La0.5Bi0.5Sc0.5In0.5O3–BaSnO3 heterointerface on a (001) K0.5Na0.5Ta0.75Nb0.25O3 substrate by an ML model of a dielectric-dependent hybrid + spin-orbit coupling (remark: this method failed a lab check) => conduction band lineup (BaSnO3 measured from La0.5Bi0.5Sc0.5In0.5O3) -1.90 eV
BaTiO3–YInO3 heterointerface on a (001) CaZrO3 substrate by an ML model of a dielectric-dependent hybrid + spin-orbit coupling (remark: this method failed a lab check) => conduction band lineup (YInO3 measured from BaTiO3) 1.49 eV
β-AlGa0.5In0.5O3–β-Al0.5In0.25Ga1.25O3 heterointerface on a (010) β-Al0.25Ga1.75O3 substrate by an ML model of a dielectric-dependent hybrid + spin-orbit coupling (remark: this method failed a lab check) => conduction band lineup (β-Al0.5In0.25Ga1.25O3 measured from β-AlIn0.5Ga0.5O3) 0.22 eV
KSb0.5Ta0.5O3–Ca0.5Sr0.5HfO3 heterointerface on a (001) NdScO3 substrate by an ML model of a dielectric-dependent hybrid + spin-orbit coupling (remark: this method failed a lab check) => conduction band lineup (Sr0.5Ca0.5HfO3 measured from KTa0.5Sb0.5O3) 1.74 eV
PbHfO3/SrSnO3 on BaSnO3(001) by an ML model of a dielectric-dependent hybrid + spin-orbit coupling (remark: this method failed a lab check) => conduction band lineup (SrSnO3 measured from PbHfO3) -0.78 eV
Y0.5Bi0.5Sc0.75Lu0.25O3/Y0.5Bi0.5ScO3 on LaScO3(001) by an ML model of a dielectric-dependent hybrid + spin-orbit coupling (remark: this method failed a lab check) => conduction band lineup (Y0.5Bi0.5ScO3 measured from Y0.5Bi0.5Sc0.75Lu0.25O3) -0.04 eV
β-Al1.25In0.25Ga0.5O3/β-Al1.5In0.25Ga0.25O3 on β-Al1.25In0.25Ga0.5O3(001) by an ML model of a dielectric-dependent hybrid + spin-orbit coupling (remark: this method failed a lab check) => conduction band lineup (β-Al1.5In0.25Ga0.25O3 measured from β-Al1.25In0.25Ga0.5O3) 0.22 eV
PbTi0.25Zr0.75O3–Sr0.5Pb0.5Hf0.75Ti0.25O3 heterointerface on a (001) PbHf0.5Ge0.5O3 substrate by an ML model of a dielectric-dependent hybrid + spin-orbit coupling (remark: this method failed a lab check) => conduction band lineup (Sr0.5Pb0.5Hf0.75Ti0.25O3 measured from PbZr0.75Ti0.25O3) 0.27 eV
SrHfO3–BaTi0.75Sn0.25O3 heterointerface on a (001) SrHf0.25Ti0.75O3 substrate by an ML model of a dielectric-dependent hybrid + spin-orbit coupling (remark: this method failed a lab check) => conduction band lineup (BaSn0.25Ti0.75O3 measured from SrHfO3) -2.37 eV
Ag0.5K0.5NbO3–BaTi0.5Zr0.5O3 heterointerface on a (001) AgNbO3 substrate by an ML model of a dielectric-dependent hybrid + spin-orbit coupling (remark: this method failed a lab check) => conduction band lineup (BaZr0.5Ti0.5O3 measured from K0.5Ag0.5NbO3) 1.06 eV
β-Al0.75In0.5Ga0.75O3–β-Al1.25In0.25Ga0.5O3 heterointerface on a (−201) β-Al0.25Ga1.75O3 substrate by an ML model of a dielectric-dependent hybrid + spin-orbit coupling (remark: this method failed a lab check) => conduction band lineup (β-Al1.25In0.25Ga0.5O3 measured from β-Al0.75In0.5Ga0.75O3) 0.60 eV
β-AlGaO3–β-In0.25Al0.75GaO3 heterointerface on a (010) β-Al0.5In0.5GaO3 substrate by an ML model of a dielectric-dependent hybrid + spin-orbit coupling (remark: this method failed a lab check) => conduction band lineup (β-Al0.75In0.25GaO3 measured from β-AlGaO3) -0.48 eV
SrHfO3–KNbO3 heterointerface on a (001) PbZr0.5Ti0.5O3 substrate by an ML model of a dielectric-dependent hybrid + spin-orbit coupling (remark: this method failed a lab check) => conduction band lineup (KNbO3 measured from SrHfO3) -3.05 eV
β-Al0.5In0.25Ga1.25O3/β-Al0.75Ga1.25O3 on β-Al0.5In0.5GaO3(−201) by an ML model of a dielectric-dependent hybrid + spin-orbit coupling (remark: this method failed a lab check) => conduction band lineup (β-Al0.75Ga1.25O3 measured from β-Al0.5In0.25Ga1.25O3) 0.22 eV
β-AlGaO3–β-Al0.25In0.5Ga1.25O3 heterointerface on a (001) β-Ga2O3 substrate by an ML model of a dielectric-dependent hybrid + spin-orbit coupling (remark: this method failed a lab check) => conduction band lineup (β-Al0.25In0.5Ga1.25O3 measured from β-AlGaO3) -1.09 eV
Sr0.5Ba0.5HfO3–LaLuO3 heterointerface on a (001) LaScO3 substrate by an ML model of a dielectric-dependent hybrid + spin-orbit coupling (remark: this method failed a lab check) => conduction band lineup (LaLuO3 measured from Ba0.5Sr0.5HfO3) 1.43 eV
LaIn0.5Sc0.5O3–LaLu0.75Sc0.25O3 heterointerface on a (001) BaZr0.75Sn0.25O3 substrate by an ML model of a dielectric-dependent hybrid + spin-orbit coupling (remark: this method failed a lab check) => conduction band lineup (LaSc0.25Lu0.75O3 measured from LaSc0.5In0.5O3) 0.47 eV
β-Al0.25In0.5Ga1.25O3/β-Al1.5In0.25Ga0.25O3 on β-Al1.25Ga0.75O3(010) by an ML model of a dielectric-dependent hybrid + spin-orbit coupling (remark: this method failed a lab check) => conduction band lineup (β-Al1.5In0.25Ga0.25O3 measured from β-Al0.25In0.5Ga1.25O3) 1.40 eV
β-Ga2O3–β-AlGa0.75In0.25O3 heterointerface on a (010) β-Al1.25Ga0.75O3 substrate by an ML model of a dielectric-dependent hybrid + spin-orbit coupling (remark: this method failed a lab check) => conduction band lineup (β-AlIn0.25Ga0.75O3 measured from β-Ga2O3) 0.62 eV
KNb0.75Ta0.25O3–PbSnO3 heterointerface on a (001) BaSn0.5Ge0.5O3 substrate by an ML model of a dielectric-dependent hybrid + spin-orbit coupling (remark: this method failed a lab check) => conduction band lineup (PbSnO3 measured from KTa0.25Nb0.75O3) 0.57 eV
Sr0.5Ba0.5ZrO3–KNb0.75Ta0.25O3 heterointerface on a (001) SrTiO3 substrate by an ML model of a dielectric-dependent hybrid + spin-orbit coupling (remark: this method failed a lab check) => conduction band lineup (KTa0.25Nb0.75O3 measured from Ba0.5Sr0.5ZrO3) -2.21 eV
β-Al0.25In0.25Ga1.5O3–β-AlGaO3 heterointerface on a (010) β-Al0.25Ga1.75O3 substrate by an ML model of a dielectric-dependent hybrid + spin-orbit coupling (remark: this method failed a lab check) => conduction band lineup (β-AlGaO3 measured from β-Al0.25In0.25Ga1.5O3) 1.13 eV
β-Al0.25In0.5Ga1.25O3–β-Ga2O3 heterointerface on a (010) β-Al0.5Ga1.5O3 substrate by an ML model of a dielectric-dependent hybrid + spin-orbit coupling (remark: this method failed a lab check) => conduction band lineup (β-Ga2O3 measured from β-Al0.25In0.5Ga1.25O3) 0.36 eV
KTa0.5Sb0.5O3/AgTaO3 on La0.5Bi0.5ScO3(001) by an ML model of a dielectric-dependent hybrid + spin-orbit coupling (remark: this method failed a lab check) => conduction band lineup (AgTaO3 measured from KTa0.5Sb0.5O3) -0.61 eV
BaTiO3–Pb0.5Ba0.5TiO3 heterointerface on a (001) Ba0.5Ca0.5TiO3 substrate by an ML model of a dielectric-dependent hybrid + spin-orbit coupling (remark: this method failed a lab check) => conduction band lineup (Ba0.5Pb0.5TiO3 measured from BaTiO3) 0.01 eV
β-Al0.25In0.25Ga1.5O3–β-Ga0.5Al1.5O3 heterointerface on a (001) β-Al0.75Ga1.25O3 substrate by an ML model of a dielectric-dependent hybrid + spin-orbit coupling (remark: this method failed a lab check) => conduction band lineup (β-Al1.5Ga0.5O3 measured from β-Al0.25In0.25Ga1.5O3) 1.38 eV
β-AlGa0.5In0.5O3–β-Al0.75In0.5Ga0.75O3 heterointerface on a (001) β-Ga2O3 substrate by an ML model of a dielectric-dependent hybrid + spin-orbit coupling (remark: this method failed a lab check) => conduction band lineup (β-Al0.75In0.5Ga0.75O3 measured from β-AlIn0.5Ga0.5O3) -0.07 eV
NaNb0.5Ta0.5O3–SrSnO3 heterointerface on a (001) KSbO3 substrate by an ML model of a dielectric-dependent hybrid + spin-orbit coupling (remark: this method failed a lab check) => conduction band lineup (SrSnO3 measured from NaTa0.5Nb0.5O3) 0.38 eV
PbHfO3–KNbO3 heterointerface on a (001) Ba0.5Ca0.5Zr0.25Hf0.75O3 substrate by an ML model of a dielectric-dependent hybrid + spin-orbit coupling (remark: this method failed a lab check) => conduction band lineup (KNbO3 measured from PbHfO3) -1.16 eV
β-In0.25Ga1.75O3/β-AlIn0.25Ga0.75O3 on β-In0.25Ga1.75O3(001) by an ML model of a dielectric-dependent hybrid + spin-orbit coupling (remark: this method failed a lab check) => conduction band lineup (β-AlIn0.25Ga0.75O3 measured from β-In0.25Ga1.75O3) 0.65 eV
β-In0.5Ga1.5O3/β-In0.25Ga1.75O3 on β-Al0.25Ga1.75O3(010) by an ML model of a dielectric-dependent hybrid + spin-orbit coupling (remark: this method failed a lab check) => conduction band lineup (β-In0.25Ga1.75O3 measured from β-In0.5Ga1.5O3) 0.28 eV
AgNb0.75Ta0.25O3–SrSnO3 heterointerface on a (001) Ba0.5Pb0.5TiO3 substrate by an ML model of a dielectric-dependent hybrid + spin-orbit coupling (remark: this method failed a lab check) => conduction band lineup (SrSnO3 measured from AgTa0.25Nb0.75O3) 0.76 eV